{"formula": "Y3ZnSbS7", "sg": "Cmc21", "xc": "ML-r2SCAN+rVV10", "band-gap shift per unit pressure [meV/GPa]": -47}
{"formula": "NaZn2InTe4", "sg": "Pmn21", "xc": "ML-r2SCAN+rVV10", "band-gap shift per unit pressure [meV/GPa]": 77}
{"formula": "Na4AlNH4", "sg": "Cmc21", "xc": "ML-DFT (r2SCAN)", "band-gap shift per unit pressure [meV/GPa]": 119}
{"formula": "LiNdS2", "sg": "P21/c", "xc": "ML-r2SCAN+rVV10", "remark": "4f levels left out", "band-gap shift per unit pressure [meV/GPa]": -44}
{"formula": "K2CuPdC2O6", "sg": "Ibca", "xc": "ML-DFT (r2SCAN)", "band-gap shift per unit pressure [meV/GPa]": 3}
{"formula": "Cs2P2S6", "sg": "Immm", "xc": "ML-r2SCAN+rVV10", "band-gap shift per unit pressure [meV/GPa]": -74}
{"formula": "Y2Pd2O7", "sg": "Fd-3m", "xc": "ML-DFT (r2SCAN)", "band-gap shift per unit pressure [meV/GPa]": 13}
{"formula": "Y2K2SeS3", "sg": "Cm", "xc": "ML-DFT (r2SCAN)", "band-gap shift per unit pressure [meV/GPa]": -36}